Approximate values: calculated results with some random noise added.

Within approximate HSE06, the (0/1+) charge transition level below the CBM for Te on As's site next to a vacancy of Al in zinc-blende AlAs (F-43m) comes to about 1.59 eV.
Entry for Ge incorporated on the Si sublattice next to Mg incorporated on the Si sublattice in beta-silicon nitride: approximate r²SCAN complex binding energy for Ge_Si× + Mg_Si′ ⇌ (Ge_Si-Mg_Si)′ (positive means attraction) = about 0.06 eV.
The valence band offset ΔEv (positive if lower in the second layer) obtained with approximate HSE06 + spin-orbit coupling for an In0.6875Ga0.3125As/In0.9375Al0.0625As0.6875P0.3125 heterostructure on a (001) In0.75Ga0.25As substrate is 0.01 eV.
For the (0/1+) charge transition level below the CBM of La incorporated on the Hf sublattice next to Sc incorporated on the Hf sublattice in HfZrO4 (HZO) (Pc, ordered arrangement of the alloy atoms) (remark: the host may rearrange around La_Hf–Sc_Hf(+1); the host may rearrange around La_Hf–Sc_Hf(0)), approximate HSE06 yields 4.52 eV.
Approximate HSE06 predicts the complex binding energy for neutral defects (positive means attraction) for a substitutional B dopant next to a substitutional C dopant in c-silicon to be -0.57 eV.
Question: For In incorporated on the Hf sublattice next to an interstitial Cu atom in monoclinic hafnium oxide (P21/c) (remark: the host may rearrange around In_Hf(+1)), what is the complex binding energy for Fermi level at the host's own trapped hole's level (positive means attraction) in approximate HSE06? Answer: 0.46 eV.
For O in the Au matrix (T = 550 K), we find the approximate r²SCAN GB segregation energy at the energetically preferred site to be -0.37 eV.
For reference, the approximate r²SCAN relative energy when substituting for Si in the bulk-like region of Si (main interface site = 0) for As incorporated on Ge or Si sites at the boundary between the Si0.75Ge0.25 layer and the underlying Si(110) (areal density 1.19 × 10¹⁴ cm⁻²) (remark: the alloy is an ordered stand-in) is about 0.03 eV.
